Approximate values from a learned model for real and hypothetical materials (not simulated directly).

We ran ML-RPBE on the (10$\bar{1}$4) face of WZrC$_2$ (space group R$\bar{3}$m, no. 166) and found that its adsorption energy of H by RPBE is -0.04 eV.
When the (211) face of Sn$_2$Ni$_2$Dy (space group I4/mmm, no. 139) is calculated with an ML model of the study of adsorption in HSE06 (starting from r2SCAN's structures), the adsorption energy of O by HSE06 is -0.98 eV.
When the (131) face of Au$_3$Sr (space group Cmcm, no. 63) is calculated with an ML model of the study of adsorption in HSE06+D4 (starting from r2SCAN's structures), the adsorption energy of O by HSE06+D4 is 0.79 eV.
We ran ML-r²SCAN on the (001) surface of YGa3O6 (space group Pbca) and found that its adsorption energy of OOH by r2SCAN is 4.00 eV.
When the (310) face of SnY$_4$SbN (space group Cmcm, no. 63) is calculated with an ML model of the study of adsorption in HSE06+D4 (starting from r2SCAN+rVV10's structures), the adsorption energy of O by HSE06+D4 is -3.27 eV.
When the (310) surface of Y4CoRh (space group C2/c) is calculated with an ML model of the study of adsorption in HSE06 (starting from r2SCAN's structures), the adsorption energy of CO by HSE06 is -2.69 eV.
When the (10$\bar{1}$0) face of Ga$_3$Pd$_2$La (space group P6/mmm, no. 191) is calculated with ML-RPBE, the adsorption energy of C by RPBE is 2.77 eV.
We ran ML-r²SCAN on the (100) face of Fe$_{14}$Sc$_{24}$Ge$_9$ (space group Imm2, no. 44) and found that its adsorption energy of H2O by r2SCAN is -1.12 eV.
We ran ML-r²SCAN on the (110) face of Mn$_3$Cd$_2$O$_7$ (space group P$\bar{1}$, no. 2) and found that its adsorption energy of F by r2SCAN is -0.01 eV.
When the (11-20) surface of Hf4ZnC2Bi2 (space group R3m) is calculated with ML-RPBE, the adsorption energy of O by RPBE is -2.29 eV.
We ran an ML model of the study of adsorption in HSE06 (starting from r2SCAN's structures) on the SrMn(SeO<sub>4</sub>)<sub>2</sub> (10-1) surface (space group R-3, #148) and found that its adsorption energy of H by HSE06 is -0.26 eV.
We ran an ML model of the study of adsorption in HSE06+D4 (starting from r2SCAN+rVV10's structures) on the (001) face of CrWSi$_2$ (space group P4mm, no. 99) and found that its adsorption energy of CO by HSE06+D4 is -1.80 eV.